Surrogate-model predictions

formula; space group; system; theory; remark; result
zinc-blende InP; -; Be occupying one In site with one C atom in place of a host P atom as its nearest neighbour; estimated HSE06; -; complex binding energy, Be_In(-1) + C_P(-1) + 4 h⁺ → Be_In–C_P(+2) 0.4 eV
wurtzite ZnO; -; complex of chlorine in place of one oxygen atom and a lithium interstitial; surrogate HSE06; -; charge-conserving binding energy for Cl_O(+1) + Li_i(+1) → Cl_O–Li_i(+2) -0.43 eV
β-Si3N4; P63/m; substitutional Li on the Si sublattice beside a Li_Si substitution; surrogate HSE06; shallow levels aren't counted; 0/-1 level relative to the VBM 1.24 eV
4H-SiC; -; interstitial C beside Pd replacing a C atom; surrogate HSE06; -; binding energy with the Fermi level at the conduction band's bottom 1.18 eV
zinc-blende GaP; -; single S atom replacing P as a nearest neighbour of substitutional Ta on the Ga site; ML-predicted HSE06; -; energy lowering upon pairing, S_P(+1) + Ta_Ga(+2) → S_P–Ta_Ga(+3) -1.02 eV
crystalline InGaZnO4, with Ga and Zn ordered in rows; -; Zn_Ga substitutional defect with P on the In sublattice as its nearest neighbour; ML-predicted HSE06; -; complex binding energy with E_F at mid-gap 0.77 eV
diamond; -; Pt_C-Cr_i pair; estimated HSE06; -; energy gain upon Pt_C(0) + Cr_i(+2) → Pt_C–Cr_i(+2) 2.36 eV
Hf0.5Zr0.5O2 in hafnia's polar orthorhombic form, with Hf and Zr in alternate (001) planes; -; Cu on Zr's site next to interstitial C; ML-HSE06; shallow levels aren't counted; +1/-2 level, VBM-referenced 3.74 eV
rutile SnO2; P42/mnm; C_O-Co_i pair; ML-HSE06; -; stabilization energy of the pair in C_O(+2) + Co_i(+2) → C_O–Co_i(+4) -0.81 eV
α-Al2O3; -; complex of iron substituting for aluminum and a manganese interstitial; ML-estimated HSE06; -; binding energy for Fe_Al(0) + Mn_i(+3) → Fe_Al–Mn_i(+3) 0.28 eV
wurtzite AlN; P63mc; extra, interstitial nitrogen atom beside arsenic at a nitrogen site; estimated HSE06; -; energy gain upon As_N(0) + N_i(-1) → As_N–N_i(-1) 0.32 eV
2H-WSe2; P63/mmc; F_Se-V_W complex; ML-estimated HSE06; -; binding energy (positive if they attract) (Fermi level at mid-gap) 2.18 eV
HfO2; Pca21; Sr on Hf's site next to interstitial Co; ML-estimated HSE06; shallow levels aren't counted; ε(+1/0) − E_V 2.06 eV
zircon (ZrSiO4); -; 1NN complex of the V_Zr defect with an interstitial O atom; ML-HSE06; shallow levels aren't counted; ε(+1/0) above the valence band maximum 0.96 eV
zircon-type HfSiO4; -; N on O's site next to Sn on Hf's site; ML-HSE06; shallow levels aren't counted; +5/+4 level relative to the VBM 0.74 eV
ZrO2; P21/c; Fe atom at an interstitial site in the +1 charge state, monoclinic; ML-HSE06; -; activation energy for migration 2.69 eV
alpha-SnO; -; vanadium interstitial neighboring the O vacancy; ML-hybrid DFT (HSE06); shallow levels aren't counted; transition level above valence band (+2/+1) 0.54 eV
TiO2; -; interstitial Se atoms carrying total charge +6, rutile; ML-predicted HSE06; -; rate-limiting migration barrier 1.31 eV
wurtzite GaN; P63mc; complex of an extra Be atom between lattice sites and substitutional Nb on the Ga site at nearest-neighbour separation; estimated HSE06; shallow levels aren't counted; energy of the +2/+1 transition below the conduction band bottom 0.27 eV
rhombohedral LaAlO3; R-3c; substitutional As on the La site with substitutional Ca on the La site as its nearest neighbour; estimated HSE06; shallow levels aren't counted; transition level for +3/+2 relative to the VBM 0.04 eV
molybdenite (MoS2); P63/mmc; one Be atom in place of a host Mo atom adjacent to one Ca atom in place of a host Mo atom; ML-HSE06; -; fixed-charge binding energy for Be_Mo(-1) + Ca_Mo(-2) → Be_Mo–Ca_Mo(-3) 0.46 eV
silicon; -; C_i-Si_i complex; ML-HSE06; shallow levels aren't counted; thermodynamic charge transition level (+1/0) from the valence band 0.57 eV
alpha-quartz GeO2; P3121; Y_Ge-K_i pair; ML-HSE06; -; reaction energy gain for Y_Ge(-1) + K_i(+1) → Y_Ge–K_i(0) 1.15 eV
zinc-blende GaAs; -; Lu on the Ga sublattice immediately neighbouring the C_i defect; surrogate HSE06; -; equilibrium binding energy at the valence band's top 0.37 eV